ML estimates for materials that may not exist (not simulated directly):

With ML-DFT-r2SCAN, we obtain for Ca2 H2 Mg5 O24 Si8 (C2/m, #12) a F_vib including zero-point energy at 600 K of 24 meV per atom. With ML-r2SCAN+U, we obtain for Ba1 Cu1 Fe3 O19 P2 Se3 (P-1, #2) a F_vib including zero-point energy at 600 K of -35 meV per atom.